A fitted model's guesses for real and hypothetical materials

Within ML-r2SCAN+rVV10 with HSE06 band edges, a TiSi(110) contact to Ba3As14(010) (remark: this method failed a lab check) is found to have a ΦBn of 0.87 eV.
Cl incorporated on the Si sublattice (Cl_Si) in pectolite (NaCa2Si3O9H) was studied in ML-r2SCAN with HSE06 band edges (remark: further charges may be stable), where its transition level ε(0/-1) measured from the VBM equals 2.83 eV.
NiGe on diamond(111) was studied in ML-r2SCAN with HSE06 band edges (remark: this method failed a lab check), where its ΦBn equals 4.34 eV.
Within ML-r²SCAN, PtMg12Si3 (space group #47) is found to have an estimated bandgap of 0.00 eV.
Within ML-r²SCAN, AlSr4LiAs4 (space group #4) is found to have an estimated bandgap of 1.47 eV.
Within ML-RPBE, a (221)-oriented surface of Cr2SiB2 (space group #127) is found to have a RPBE ΔE_ads(*N) of -0.83 eV.
amorphous aluminum-hydrogen (83 at.% Al and 17 at.% H, mass density 2.041 g cm⁻³) was studied in ML-r2SCAN+rVV10 (remark: a learned potential made the glass), where its formation energy relative to the pure elements equals 0.07 eV per atom.
Within ML-r2SCAN with HSE06 band edges, As incorporated on the Si sublattice (As_Si) in BaSiP2O8 (space group #12) (under the most favorable growth conditions for the defect) (remark: further charges may be stable) is found to have a formation energy with the Fermi level at midgap of 1.18 eV.
Within ML-r2SCAN+rVV10, amorphous Zr16.5Ti9.4Nb6.5O67.7 (remark: a learned potential made the glass) is found to have a formation energy relative to the pure elements of -3.39 eV per atom.
A (10-13)-oriented surface of Ti2AsN (space group #187) was studied in ML-RPBE, where its RPBE ΔE_ads(*H) equals -0.77 eV.
Within ML-r²SCAN, Se in dilute solid solution in Ru (space group #225) is found to have an impurity solution energy relative to its pure element of 1.73 eV.
monolayer h-BN contacted by Tl(10-10) was studied in ML-r2SCAN+rVV10, where its unrelaxed work of adhesion equals 0.26 J/m^2.
Within ML-r2SCAN+rVV10 with HSE06 band edges, the Mg2SiO4(101)/AgInS2(101) heterointerface is found to have a ΔEv (film relative to the substrate) of -2.03 eV.
Within ML-r²SCAN, Al4Y3Ca9C2 (space group #115) is found to have a modulus of rigidity of 26.1 GPa.
Within ML-r2SCAN+rVV10, amorphous Nb67Si33 oxide (remark: a learned potential made the glass) is found to have a material density of 3.50 g/cm^3.
Within ML-r²SCAN, a (001)-oriented surface of La3B6C2N (space group #12) is found to have a DFT-r2SCAN adsorption energy of atomic fluorine of -3.01 eV.
Within ML-r2SCAN with HSE06 band edges, F on S's site in CdBeS2 (space group Pna21) (in the growth that favours it most) (remark: further charges may be stable) is found to have a formation energy with the Fermi level at midgap of 1.33 eV.
GaTlSiO4 (space group #14) was studied in ML-r²SCAN, where its mh* equals 4.9 m_0.
Within ML-RPBE, a (11-20)-oriented surface of In9IrOs3Rh2 (space group #189) is found to have an adsorption energy of CH3 calculated with the RPBE functional of 0.69 eV.
A neutral missing Hf atom (v_Hf) in Pt12HfEr3 (space group #123) (in the hafnium-rich limit) was studied in ML-r²SCAN, where its formation energy E_f equals 5.77 eV.
RhSr5 (space group #62) was studied in ML-r²SCAN, where its incompressibility equals 15.8 GPa.
Within ML-r2SCAN+rVV10 with HSE06 band edges, a Mo2C(010) contact to InGaAs2(100) [zincblende (110)] (remark: this method failed a lab check) is found to have a ΦBn of 0.04 eV.
Within ML-r2SCAN with HSE06 band edges, Pd2Ga on AlN(10-10) (remark: this method failed a lab check) is found to have a ΦBn of 3.08 eV.
Within ML-HSEsol, GaInCdSiP4 (space group #7) is found to have an estimated bandgap of 2.20 eV.
Within ML-r²SCAN, WTe4 (space group #124) is found to have a modulus of rigidity of 26.4 GPa.
Within ML-r²SCAN, SrCoRuSi2 (space group P6mm) is found to have a modulus of rigidity of 68 GPa.
Li incorporated on the Cd sublattice (Li_Cd) in ZnCd2MgTe4 (space group #82) was studied in ML-HSE06 (remark: further charges may be stable), where its transition level ε(0/-1) measured from the VBM equals 0.08 eV.
Within ML-r2SCAN+rVV10, amorphous Ge66Ni27Hf7 oxide (remark: a learned potential made the glass) is found to have a formation energy relative to the pure elements of -1.86 eV per atom.
Within ML-r²SCAN, amorphous Al24.4Si8Sc7.6O52.2N7.8 (remark: a learned potential made the glass) is found to have a static relative permittivity of 9.8.
Within ML-r²SCAN, W2Ta2O11 (space group #5) is found to have an incompressibility of 103 GPa.
Within ML-r2SCAN+rVV10, AgTl2Br2Cl (space group #36) is found to have a mh* of 1.71 m_0.
amorphous W70Pd20Co10 was studied in ML-r²SCAN (remark: a learned potential made the glass), where its formation energy relative to the pure elements equals 0.35 eV per atom.